A fitted model's guesses for materials that may not exist (not calculations):

We ran ML-r²SCAN+rVV10 on P63mc CdBr2(0001) [4H polytype] on P63/mmc WSe2(0001) (remark: this method failed a lab check) and found that its work of separation is 0.23 J/m².
We ran ML-r²SCAN with HSE06 band edges on CaSi2 on CdS(0001) (remark: this method failed a lab check) and found that its electron barrier is -0.43 eV.
We ran ML-r²SCAN+U on CoF2 (Pbca, no. 61) and found that its estimated band gap is 3.91 eV.
We ran ML-RPBE on the (150) Co3Pd3Pt2 surface (Cmmm, no. 65) and found that its adsorption energy of H by RPBE is -0.33 eV.